Approximate values from a learned model for materials that may not exist

At the ML-r2SCAN+rVV10 with HSE06 band edges level, Ir(111) on ZnF2(110) (rutile structure) shows an n-type barrier height of 2.0 eV.

According to ML-r2SCAN+rVV10 with HSE06 band edges, tetragonal ZnSiAs2(100) with a rhombohedral Mo3Te4(01-12) overlayer (remark: this method failed a lab check) has an n-type barrier height of 1.3 eV.

According to ML-r2SCAN, quasi-harmonic to first order, AgCdSb in F-43m has a direction-averaged linear expansion coefficient αL(300 K) computed with the r2SCAN functional of 19 ppm/K.

At the ML-HSE06 with spin–orbit coupling level, In0.4375Ga0.5625As/ZnTe grown on InP(001) (remark: this method failed a lab check) shows a valence-band offset (In0.4375Ga0.5625As minus ZnTe) of -0.1 eV.

At the ML-r2SCAN+rVV10 level, rhombohedral Sr2NBr(0001) deposited on cubic Cu(111), coincidence cell 2 (remark: this method failed a lab check) shows a work of separation W_sep of 0.7 J/m2.

According to ML-r2SCAN+rVV10, the (0001) β-zirconium nitride chloride surface has a valence band maximum below the vacuum level of 7.0 eV.

At the ML model of a dielectric-dependent hybrid with spin–orbit coupling level, NaTa0.75Sb0.25O3/SrSnO3 grown on CaTiO3(001) (remark: this method failed a lab check) shows a conduction-band offset (SrSnO3 minus NaTa0.75Sb0.25O3) of -0.1 eV.

At the ML-r2SCAN+rVV10 with HSE06 band edges level, zirconium replacing aluminum (Zr_Al) in In7AlP8 in F-43m (at the defect's most favorable μ limit) (remark: further charges may be stable) shows a defect formation enthalpy with the Fermi energy at midgap of 1.4 eV.